Estimated by a model fitted to DFT

Li(110) on Hf-ended SrHfO3(010) (orthorhombic perovskite structure)
functional: ML-predicted r2SCAN+rVV10
remark: this method failed a lab check: a work of adhesion's change between two substrates
work of separation: 1.1 J/m²

TiSi$_{2}$(021) [Cmcm]/cubic ZrO$_{2}$(110) interface
functional: ML-predicted r2SCAN+rVV10
remark: this method failed a lab check: work of separation
work of separation: 1.1 J/m²

Pd$_{3}$B(001)/BiFeO$_{3}$(11$\bar{2}$0) interface
functional: ML-predicted r2SCAN+rVV10
remark: this method failed a lab check: work of separation
work of separation: 2 J/m²

RbLuSe$_{2}$(0001)/CaBr$_{2}$(010) interface
functional: ML-predicted r2SCAN+rVV10
work of separation: 0.2 J/m²

Hf(10$\bar{1}$1)/ThSe(100) interface
functional: ML-predicted r2SCAN+rVV10
work of separation: 2.1 J/m²

CoSi$_{2}$(110)/BAsO$_{4}$(100) interface
functional: ML-predicted r2SCAN+rVV10
remark: this method failed a lab check: work of separation
work of separation: 1.1 J/m²

I4/mcm Zr2Si(101) on Cmcm YBO3(100)
functional: ML-predicted r2SCAN+rVV10
remark: this method failed a lab check: work of separation
work of separation: 1.8 J/m²

Nb$_{3}$Ge(100)/BaGeF$_{6}$(01$\bar{1}$2) interface
functional: ML-predicted r2SCAN+rVV10
remark: this method failed a lab check: work of separation
work of separation: 1.1 J/m²

P4/mmm TaRu(110) on I41/amd YSi2(103)
functional: ML-predicted r2SCAN+rVV10
work of separation: 3.4 J/m²

Ba(110)/polar orthorhombic hafnia-structured ZrO$_{2}$(100)
functional: ML-predicted r2SCAN+rVV10
remark: this method failed a lab check: a work of adhesion's change between two substrates
work of separation: 1.4 J/m²

TiN(001)/W$_{2}$B(101)
functional: ML-predicted r2SCAN+rVV10
remark: this method has passed no lab check, and failed one on pairs that react
work of separation: 2.7 J/m²

CdUO$_{4}$(010)/AgInS$_{2}$(110) interface
functional: ML-predicted r2SCAN+rVV10
work of separation: 0.6 J/m²